According to ML-r2SCAN+rVV10, hexagonal nickel antimonide (10-10) grown on hexagonal pentatitanium trisilicide (10-10) (remark: this method failed a lab check) has a work of separation of 2.93 J/m².
At the ML-r2SCAN meta-GGA level, tetragonal Hf₂Cu(111) (I4/mcm) shows a work function of 3.91 eV.